Estimates for ideal, clean interfaces

According to surrogate r²SCAN+rVV10, XeF2(101) [I4/mmm]/Li2Se(110) [Fm-3m] has an interfacial work of separation of 0.98 J m-2.
According to surrogate r²SCAN+rVV10, CuSe2(001) [Pnnm]/Os(10-11) [P63/mmc] has an interfacial work of separation of 3.38 J m-2.
According to surrogate r²SCAN+rVV10, LiZn(110) [Fd-3m]/Ir3Ge7(110) [Im-3m] has an interfacial work of separation of 2.44 J m-2.
At the surrogate r²SCAN+rVV10 level, PrPt2(111) [Fd-3m]/CsICl2(01-12) [R-3m] (remark: this method failed a lab check: work of separation) shows an interfacial work of separation of 2.09 J m-2.
At the surrogate r²SCAN+rVV10 level, ThOTe(001) [P4/nmm]/Cu2CdGeSe4(001) [I-42m] shows an interfacial work of separation of 0.51 J m-2.
According to surrogate r²SCAN+rVV10, P63/mmc Ta2AlC(0001) on Pnma CaSc2O4(100) (remark: this method failed a lab check: work of separation) has an interfacial work of separation of 1.18 J m-2.
At the surrogate r²SCAN+rVV10 level, LaOF(001) [P4/nmm]/AlP(110) [F-43m] shows an interfacial work of separation of 1.49 J m-2.
At the surrogate r²SCAN+rVV10 level, Ir(110) [Fm-3m]/ZnO(11-20) [P63mc] (remark: this method failed a lab check: work of separation) shows an interfacial work of separation of 2.17 J m-2.
According to surrogate r²SCAN+rVV10, CrSi2(10-10) [P6222]/ZrCoBi(110) [F-43m] has an interfacial work of separation of 3.4 J m-2.
At the surrogate r²SCAN+rVV10 level, Ni3C(01-12) [R-3c]/YCu5(0001) [P6/mmm] shows an interfacial work of separation of 4.28 J m-2.
According to surrogate r²SCAN+rVV10, Pm-3m SrHg(100) on F-43m GaSb(100) (remark: this method failed a lab check: work of separation) has an interfacial work of separation of 1.64 J m-2.
According to surrogate r²SCAN+rVV10, Pm-3m VTc(100) on P42/n Hf3Ge(100) has an interfacial work of separation of 5.04 J m-2.
According to surrogate r²SCAN+rVV10, ScPt3(110) [Pm-3m]/ZnAl2S4(110) [Fd-3m] (remark: this method failed a lab check: work of separation) has an interfacial work of separation of 1.77 J m-2.
At the surrogate r²SCAN+rVV10 level, Ta2Se(001) [P4/nmm]/Ba4As2O(001) [I4/mmm] (remark: this method failed a lab check: work of separation) shows an interfacial work of separation of 0.45 J m-2.
At the surrogate r²SCAN+rVV10 level, TaSi2(0001) [P6422]/NaCl(100) [Fm-3m] (remark: this method failed a lab check: work of separation) shows an interfacial work of separation of 0.68 J m-2.
At the surrogate r²SCAN+rVV10 level, Hf2Te(100) [C2/m]/Pt2B(0001) [P63/mmc] shows an interfacial work of separation of 3.09 J m-2.
According to surrogate r²SCAN+rVV10, Ta(110) [Im-3m]/LiZnN(100) [F-43m] (remark: this method failed a lab check: work of separation) has an interfacial work of separation of 2.46 J m-2.
At the surrogate r²SCAN+rVV10 level, the Ce(001)–KMgF3(110) interface (remark: this method failed a lab check: a work of adhesion's change between two substrates) shows an interfacial work of separation of 0.94 J m-2.
At the surrogate r²SCAN+rVV10 level, V3Sn(100) [Pm-3n]/ZrTe(10-11) [P-6m2] shows an interfacial work of separation of 2.95 J m-2.
At the surrogate r²SCAN+rVV10 level, the Ag(001)–polar orthorhombic hafnia-structured HfO2(110) interface (remark: this method failed a lab check: a work of adhesion's change between two substrates) shows an interfacial work of separation of 1.02 J m-2.
At the surrogate r²SCAN+rVV10 level, NbRh3(111) [Pm-3m]/AlInN2(010) [Pmc21] [wurtzite (10-10)] (remark: this method failed a lab check: work of separation) shows an interfacial work of separation of 2.91 J m-2.
At the surrogate r²SCAN+rVV10 level, Cr3C2(001) [Pnma]/La(0001) [P63/mmc] shows an interfacial work of separation of 3.06 J m-2.
At the surrogate r²SCAN+rVV10 level, TmIn3(111) [Pm-3m]/Ru(0001) [P63/mmc] shows an interfacial work of separation of 3.27 J m-2.
According to surrogate r²SCAN+rVV10, Ti2AlC(0001) [P63/mmc]/MnO2(101) [P42/mnm] (remark: this method failed a lab check: work of separation) has an interfacial work of separation of 6.13 J m-2.